For comparison, Ir2MnTe has an ML-estimated shear modulus G of 53 GPa.